A fitted model's guesses:

Y$_4$Cu$_2$NiBi$_8$ (I$\bar{4}$2m), (1 0 1) face / ML-r2SCAN meta-GGA / OH adsorption energy (r2SCAN): -1.6 eV
BaMgZrTe$_4$ (I$\bar{4}$), (1 2 3) face / ML-RPBE / oxygen adsorption energy calculated with the RPBE functional: 0.0 eV
IrCaSn (P4$_2$/mmc), (2 2 1) face / an ML model of the study of adsorption in HSE06 (starting from r2SCAN+rVV10's structures) / HSE06 ΔE$_{ads}$(O): -0.6 eV
ZrHgAl (Imma), (121) surface / ML-RPBE / hydrogen adsorption energy calculated with the RPBE functional: -0.5 eV
LaPdSi (I41md), (102) surface / ML-RPBE / energy of adsorption of OOH (GGA-RPBE): 2.0 eV
CoW(PO4)2 (P21/m), (120) surface / an ML model of the study of adsorption in HSE06+D4 (starting from r2SCAN's structures) / ΔE$_{ads}$(OH) at the HSE06-D4 level: -0.5 eV
Ta$_3$V$_6$BiS$_{14}$ (Pmm2), (1 1 0) face / ML-RPBE / hydrogen adsorption energy calculated with the RPBE functional: -0.4 eV
BeAl2SiN4 (Pmn21), (230) surface / an ML model of the study of adsorption in HSE06+D4 (starting from r2SCAN+rVV10's structures) / oxygen adsorption energy E$_{ads}$ at the HSE06-D4 level: 1.0 eV
NiMoPb2O6 (Fm-3m), (111) surface / ML-r2SCAN meta-GGA / adsorption energy E$_{ads}$ of Cl at the r2SCAN level: -0.2 eV
MgGa$_2$SiP$_4$ (I$\bar{4}$), (1 0 0) face / an ML model of the study of adsorption in HSE06+D4 (starting from r2SCAN's structures) / hydrogen adsorption energy E$_{ads}$ at the HSE06-D4 level: -0.4 eV
MnFeHo$_2$ (P4/mmm), (0 0 1) face / ML-r2SCAN meta-GGA / adsorption energy E$_{ads}$ of F at the r2SCAN level: -2.9 eV
Sr$_5$Ag (Pnma), (0 1 0) face / an ML model of the study of adsorption in HSE06 (starting from r2SCAN's structures) / HSE06 ΔE$_{ads}$(S): -3.3 eV
HfSc$_2$W (P2), (1 0 $\bar{1}$) face / an ML model of the study of adsorption in HSE06+D4 (starting from r2SCAN's structures) / hydrogen adsorption energy E$_{ads}$ at the HSE06-D4 level: -1.2 eV
Ta$_8$W$_8$PtC$_8$N$_7$ (P$\bar{6}$m2), (0001) face / an ML model of the study of adsorption in HSE06 (starting from r2SCAN+rVV10's structures) / HSE06 ΔE$_{ads}$(S): -1.5 eV
TaTe$_2$ (C2/m), (2 0 $\bar{1}$) face / ML-r2SCAN meta-GGA / adsorption energy E$_{ads}$ of F at the r2SCAN level: 0.1 eV
Sc$_6$Pd$_{23}$ (Fm$\bar{3}$m), (1 1 0) face / ML-r2SCAN meta-GGA / adsorption energy E$_{ads}$ of H at the r2SCAN level: -0.8 eV
Cu$_2$ZnO$_3$ (C2/c), (1 0 $\bar{1}$) face / ML-r2SCAN meta-GGA / CO adsorption energy (r2SCAN): -0.9 eV
RaIr$_4$S$_8$ (C2/m), (3 1 0) face / ML-RPBE / nitrogen adsorption energy calculated with the RPBE functional: 0.7 eV
TiPd$_5$Sb (P4/mmm), (0 0 1) face / ML-r2SCAN meta-GGA / adsorption energy E$_{ads}$ of O at the r2SCAN level: 1.2 eV
Ti3Cu4 (I4/mmm), (116) surface / an ML model of the study of adsorption in HSE06 (starting from r2SCAN's structures) / HSE06 ΔE$_{ads}$(H): -1.1 eV
Sc3SbS (Pnma), (101) surface / ML-RPBE / sulfur adsorption energy calculated with the RPBE functional: -3.5 eV
ScMoMg2 (Amm2), (001) surface / ML-r2SCAN meta-GGA / H$_2$O adsorption energy (r2SCAN): -0.6 eV
Zr$_2$Pt$_7$Ag (C2/m), (0 0 1) face / ML-RPBE / hydrogen adsorption energy calculated with the RPBE functional: -0.3 eV
ZrNi$_2$ZnGa$_4$ (R$\bar{3}$), (3$\bar{1}$$\bar{2}$1) face / ML-r2SCAN meta-GGA / adsorption energy E$_{ads}$ of F at the r2SCAN level: -1.7 eV